Estimated by a model fitted to DFT

Calculations on a pair made of Al-site Li and Al-site Li in α-Al2O3 in R-3c with ML-estimated HSE06 hybrid DFT (remark: shallow levels aren't counted) yield a (0/+) thermodynamic transition level above the valence band edge of 0.6 eV. With ML-HSE06 hybrid DFT, we obtain for a pair made of O-site Cl and Ga-site Mo in beta-Ga2O3 in C2/m a binding energy (neutral defects, isolated defects minus complex) of 0.02 eV. With surrogate HSE06 hybrid DFT, we obtain for a pair made of N-site S and B-site Y in h-BN in P6_3/mmc a binding energy (neutral defects, isolated defects minus complex) of 1.57 eV. With ML-estimated r2SCAN meta-GGA, we obtain for diffusion of interstitial Mo in tetragonal TiO2 in P4_2/mnm (rutile, charge state +2) a migration barrier of 1.67 eV. Calculations on a pair made of N-site As and an Al vacancy defect in w-AlN with surrogate HSE06 hybrid DFT yield a binding energy (As_{N}× + Vac_{Al}′′ ⇌ (As_{N}–Vac_{Al})′′, isolated defects minus complex) of 2.56 eV. Calculations on Mo on Hf's site next to interstitial Li in monoclinic HfO2 in P21/c with ML-predicted HSE06 hybrid DFT yield a binding energy (Mo_{Hf}′ + Li_{i}• ⇌ (Mo_{Hf}–Li_{i})×, isolated defects minus complex) of 0.51 eV. With ML-predicted HSE06 hybrid DFT, we obtain for C-vacancy-assisted migration of C-site Au in cubic SiC in F-43m (3C, charge state +1) a migration barrier of 4.79 eV. With ML-predicted HSE06 hybrid DFT, we obtain for a pair made of Zr-site Re and a Cu interstitial defect in monoclinic ZrO2 in P2_1/c (remark: shallow levels aren't counted) a (-/0) thermodynamic transition level above the valence band edge of 4.47 eV. With ML-estimated HSE06 hybrid DFT, we obtain for a pair made of Hf-site Al and Hf-site Re in monoclinic ordered Hf0.5Zr0.5O2 in Pc (compositionally ordered alloy) a binding energy (Fermi level at the host's own trapped hole's level, isolated defects minus complex) of 0.19 eV. Calculations on a pair made of a C interstitial defect and a H interstitial defect in cubic Y2O3 with surrogate HSE06 hybrid DFT (remark: shallow levels aren't counted) yield a (3-/-) thermodynamic transition level below the conduction band edge of 1.13 eV. Calculations on O on N's site next to S on N's site in beta-Si3N4 in P63/m with ML-HSE06 hybrid DFT (remark: shallow levels aren't counted) yield a (2-/0) thermodynamic transition level above the valence band edge of 4.53 eV. With ML-HSE06 hybrid DFT, we obtain for a pair made of Ga-site Ag and a H interstitial defect in zinc-blende GaAs (remark: shallow levels aren't counted) a (-/0) thermodynamic transition level above the valence band edge of 0.2 eV. Calculations on interstitial C next to interstitial F in wurtzite GaN in P63mc with surrogate HSE06 hybrid DFT yield a binding energy (C_{i}•• + F_{i}′ ⇌ (C_{i}–F_{i})•, isolated defects minus complex) of 2.28 eV. Calculations on B migration by the interstitial mechanism in GeO2 in P3121 (α-quartz, charge +1) with ML-r2SCAN meta-GGA yield a migration barrier of 1.57 eV.